Machine-learning estimates, not calculations

platinum (001) deposited on hafnium nitride (110) (rock salt type) / ML-predicted r2SCAN+rVV10 (remark: this method has passed no lab check, and failed one on pairs that react) / separation work 4.6 J/m²
Im-3m tantalum (110)/R-3m KSmS2 (10-14) / ML-predicted r2SCAN+rVV10 (remark: this method failed a lab check: work of separation) / ideal work of separation (W_sep) 1.6 J/m²
P4/mbm Mo3B2 (110)/P-3m1 BaMg2Sb2 (0001) / ML-predicted r2SCAN+rVV10 (remark: this method failed a lab check: work of separation) / ideal work of separation (W_sep) 1.9 J/m²
CuAu (101) deposited on vanadium carbide (001) (rock salt type) / ML-predicted r2SCAN+rVV10 (remark: this method has passed no lab check, and failed one on pairs that react) / separation work 2 J/m²
Fm-3m praseodymium dihydride (110)/Fm-3m silver (111) / ML-predicted r2SCAN+rVV10 / ideal work of separation (W_sep) 1.4 J/m²
I-42m Cu2CdSiTe4 (001)/I-42m Cu2ZnSiTe4 (001) / ML-predicted r2SCAN+rVV10 / ideal work of separation (W_sep) 0.6 J/m²
Bi(0001) on Sn-ended Ti2SnC(0001) (211 MAX structure) / ML-predicted r2SCAN+rVV10 (remark: this method has passed no lab check, and failed one on pairs that react) / separation work 0.7 J/m²
P21/c Ba3As14 (010)/Pm-3m potassium magnesium fluoride (110) / ML-predicted r2SCAN+rVV10 / ideal work of separation (W_sep) 0.4 J/m²
Fm-3m TiC(100) on R-3c IrF3(10-11) / ML-predicted r2SCAN+rVV10 (remark: this method failed a lab check: work of separation) / ideal work of separation (W_sep) 2.3 J/m²
nickel monoaluminide (110) deposited on N-terminated ditantalum nitride (11−21) (ε-Fe2N type) / ML-predicted r2SCAN+rVV10 (remark: this method has passed no lab check, and failed one on pairs that react) / separation work 2.5 J/m²
P21/m molybdenum ditelluride (001)/Pnma Pt2Ge3 (100) / ML-predicted r2SCAN+rVV10 / ideal work of separation (W_sep) 1.5 J/m²
vanadium (110) deposited on Ta-terminated ditantalum nitride (10−11) (ε-Fe2N type) / ML-predicted r2SCAN+rVV10 (remark: this method has passed no lab check, and failed one on pairs that react) / separation work 5.1 J/m²
I4/mcm Ta2Ni (110)/Pm-3m TbZn (100) / ML-predicted r2SCAN+rVV10 / ideal work of separation (W_sep) 4 J/m²
C2/m Ni3Sn4 (001)/P41212 tellurium dioxide (100) / ML-predicted r2SCAN+rVV10 (remark: this method failed a lab check: work of separation) / ideal work of separation (W_sep) 0.6 J/m²
Pt3Sn (111) deposited on magnesium silicon nitride (100) (β-NaFeO2 type) / ML-predicted r2SCAN+rVV10 (remark: this method failed its lab check) / separation work 2.2 J/m²
Fm-3m palladium (100)/Pnma tin selenide (100) / ML-predicted r2SCAN+rVV10 (remark: this method failed a lab check: work of separation) / ideal work of separation (W_sep) 2 J/m²
palladium (001) deposited on Al-terminated Nb2AlC (0001) (211 MAX type) / ML-predicted r2SCAN+rVV10 (remark: this method has passed no lab check, and failed one on pairs that react) / separation work 5.2 J/m²
I4/mmm zirconium dihydride (112)/I4/mcm pentamolybdenum trisilicide (101) / ML-predicted r2SCAN+rVV10 / ideal work of separation (W_sep) 3.4 J/m²
Pm-3m NdHg(110) on Pnma Ir2Si(100) / ML-predicted r2SCAN+rVV10 / ideal work of separation (W_sep) 3.7 J/m²
Fm-3m rubidium chloride (100)/I4/mmm lithium cyanamide (101) / ML-predicted r2SCAN+rVV10 / ideal work of separation (W_sep) 0.4 J/m²
P6/mmm ScB2(10-11) on Pm-3m LuPd(100) / ML-predicted r2SCAN+rVV10 / ideal work of separation (W_sep) 2.6 J/m²
Pm-3m ThRh3(110) on I4/mmm VNi3(001) / ML-predicted r2SCAN+rVV10 / ideal work of separation (W_sep) 5 J/m²
Im-3m lithium (110)/P-3m1 Co2AlSi2 (0001) / ML-predicted r2SCAN+rVV10 / ideal work of separation (W_sep) 2.6 J/m²
Fm-3m iridium (111)/Pnma zirconium monogermanide (001) / ML-predicted r2SCAN+rVV10 / ideal work of separation (W_sep) 3.8 J/m²
R-3m Bi(01-12) on I4/mcm BaTe2(100) / ML-predicted r2SCAN+rVV10 (remark: this method failed a lab check: work of separation) / ideal work of separation (W_sep) 0.5 J/m²
Cmcm nickel monoboride (010)/P42/mnm ruthenium dioxide (110) / ML-predicted r2SCAN+rVV10 / ideal work of separation (W_sep) 1.7 J/m²
P63mc CdSe(0001)A on F-43m AlSb(111)B / ML-predicted r2SCAN+rVV10 / ideal work of separation (W_sep) 1.6 J/m²
Fm-3m NiSi2(111) on Fm-3m Pd(111) / ML-predicted r2SCAN+rVV10 / ideal work of separation (W_sep) 4.1 J/m²
molybdenum (110) deposited on lithium carbonate (001) (zabuyelite type) / ML-predicted r2SCAN+rVV10 (remark: this method failed a lab check: a work of adhesion's change between two substrates) / separation work 0.5 J/m²
Fd-3m PrMg2(111) on Pm-3m SrMg(111) / ML-predicted r2SCAN+rVV10 / ideal work of separation (W_sep) 1.6 J/m²
Fm-3m tantalum nitride (100)/I-42d copper aluminum diselenide (110) / ML-predicted r2SCAN+rVV10 (remark: this method failed a lab check: work of separation) / ideal work of separation (W_sep) 1.1 J/m²
I4/mmm VNi3 (101)/Fddd BaAu2P4 (001) / ML-predicted r2SCAN+rVV10 (remark: this method failed a lab check: work of separation) / ideal work of separation (W_sep) 3.9 J/m²